{"compound": "HgCdO2(100) [C2/m] on PbI2(0001) [P6_3mc]", "method": "ML-r2SCAN+rVV10", "remark": "this method failed a lab check", "work of separation [J/m²]": 0.3}
{"compound": "YCo5(0001) [P6/mmm] on Au(100) [Fm-3m]", "method": "ML-r2SCAN+rVV10", "remark": "this method failed a lab check", "work of separation [J/m²]": 3.6}
{"compound": "Ta2C(10-10) [P-3m1] on GeSb2Te4(0001) [R-3m]", "method": "ML-r2SCAN+rVV10", "remark": "this method failed a lab check", "work of separation [J/m²]": 2.7}
{"compound": "Pd3B(010) [Pnma] on BaMg2As2(0001) [P-3m1]", "method": "ML-r2SCAN+rVV10", "remark": "this method failed a lab check", "work of separation [J/m²]": 2.1}
{"compound": "Ir2Si(010) [Pnma] on InGaAs2(112) [P-4m2] [zincblende (110)]", "method": "ML-r2SCAN+rVV10", "remark": "this method failed a lab check", "work of separation [J/m²]": 2.3}
{"compound": "LiO(10-10) [P6_3/mmc] on CaF2(111) [Fm-3m]", "method": "ML-r2SCAN+rVV10", "remark": "this method failed a lab check", "work of separation [J/m²]": 0.4}
{"compound": "R32 Ni3Se2(10-11) on Ama2 Sr2GeSe4(100)", "method": "ML-r2SCAN+rVV10", "remark": "this method failed a lab check", "work of separation [J/m²]": 0.6}
{"compound": "Fm-3m TaN(100) on Pnma NdScO3(100)", "method": "ML-r2SCAN+rVV10", "remark": "this method failed a lab check", "work of separation [J/m²]": 2.1}
{"compound": "Fm-3m HoAs(100) on R-3m RbNdO2(10-14)", "method": "ML-r2SCAN+rVV10", "remark": "this method failed a lab check", "work of separation [J/m²]": 0.8}
{"compound": "MoC(11-20) [P-6m2] on Sr2TiO4(001) [I4/mmm]", "method": "ML-r2SCAN+rVV10", "remark": "this method failed a lab check", "work of separation [J/m²]": 1.5}
{"compound": "NaMgF3(001) [Pnma] on Sb2S3(100) [Pnma]", "method": "ML-r2SCAN+rVV10", "remark": "this method failed a lab check", "work of separation [J/m²]": 0.3}
{"compound": "Pt(100) [Fm-3m] on BaTiO3(110) [P4mm]", "method": "ML-r2SCAN+rVV10", "remark": "this method failed a lab check", "work of separation [J/m²]": 1.4}
{"compound": "Pm-3m LaAlO3(110) on P42/nmc Be3P2(001)", "method": "ML-r2SCAN+rVV10", "remark": "this method failed a lab check", "work of separation [J/m²]": 1.4}
{"compound": "WN(10-10) [P-6m2] on Ti4O5(001) [I4/m]", "method": "ML-r2SCAN+rVV10", "remark": "this method failed a lab check", "work of separation [J/m²]": 2.9}
{"compound": "Fm-3m MgO(100) on Fm-3m TbBr2(111)", "method": "ML-r2SCAN+rVV10", "remark": "this method failed a lab check", "work of separation [J/m²]": 0.3}
{"compound": "BaSiO3(001) [P2_12_12_1] on As2Te3(001) [C2/m]", "method": "ML-r2SCAN+rVV10", "remark": "this method failed a lab check", "work of separation [J/m²]": 0.4}
{"compound": "I41/amd GdVO4(110) on P-3m1 BaMg2P2(0001)", "method": "ML-r2SCAN+rVV10", "remark": "this method failed a lab check", "work of separation [J/m²]": 0.7}
{"compound": "MoP(10-11) [P-6m2] on NaMgF3(010) [Pnma]", "method": "ML-r2SCAN+rVV10", "remark": "this method failed a lab check", "work of separation [J/m²]": 0.8}
{"compound": "YPt2(111) [Fd-3m] on InTe(111) [Fm-3m]", "method": "ML-r2SCAN+rVV10", "remark": "this method failed a lab check", "work of separation [J/m²]": 2.2}
{"compound": "SrNiF6(10-10) [R-3m] on MgSb2O6(100) [P4_2/mnm]", "method": "ML-r2SCAN+rVV10", "remark": "this method failed a lab check", "work of separation [J/m²]": 0.8}
{"compound": "CaSe(100) [Fm-3m] on Co2FeAl(100) [Fm-3m]", "method": "ML-r2SCAN+rVV10", "remark": "this method failed a lab check", "work of separation [J/m²]": 1.5}
{"compound": "Cu2HgSiS4(110) [Pmn2_1] on TiRe(100) [Pm-3m]", "method": "ML-r2SCAN+rVV10", "remark": "this method failed a lab check", "work of separation [J/m²]": 3.1}
{"compound": "ZrN(100) [Fm-3m] on ScAlCO(10-11) [R-3m]", "method": "ML-r2SCAN+rVV10", "remark": "this method failed a lab check", "work of separation [J/m²]": 1.7}
{"compound": "I4/m Ti4O5(101) on Pa-3 PtP2(100)", "method": "ML-r2SCAN+rVV10", "remark": "this method failed a lab check", "work of separation [J/m²]": 3.6}
{"compound": "LaN(100) [Fm-3m] on BaCl2(100) [Pnma]", "method": "ML-r2SCAN+rVV10", "remark": "this method failed a lab check", "work of separation [J/m²]": 0.3}
{"compound": "Ti2AlN(0001) [P6_3/mmc] on Pd3P2S8(0001) [P-3m1]", "method": "ML-r2SCAN+rVV10", "remark": "this method failed a lab check", "work of separation [J/m²]": 3.4}
{"compound": "F-43m ZnTe(110) on Pnma SrCaSn(001)", "method": "ML-r2SCAN+rVV10", "remark": "this method failed a lab check", "work of separation [J/m²]": 1.0}
{"compound": "AgCl(100) [Fm-3m] on AlGaN2(100) [Pmc2_1] [wurtzite (11-20)]", "method": "ML-r2SCAN+rVV10", "remark": "this method failed a lab check", "work of separation [J/m²]": 1.6}
{"compound": "SrNb4O6(001) [P4/mmm] on GaAsO4(01-12) [P3_121]", "method": "ML-r2SCAN+rVV10", "remark": "this method failed a lab check", "work of separation [J/m²]": 1.8}
{"compound": "LaRu2(110) [Fd-3m] on MoO3(100) [Pnma]", "method": "ML-r2SCAN+rVV10", "remark": "this method failed a lab check", "work of separation [J/m²]": 2.9}
{"compound": "Co2AlSi2(0001) [P-3m1] on BaAu2P4(001) [Fddd]", "method": "ML-r2SCAN+rVV10", "remark": "this method failed a lab check", "work of separation [J/m²]": 1.8}
{"compound": "I41/amd Zr9S2(001) on Fm-3m TaHf(100)", "method": "ML-r2SCAN+rVV10", "remark": "this method failed a lab check", "work of separation [J/m²]": 3.7}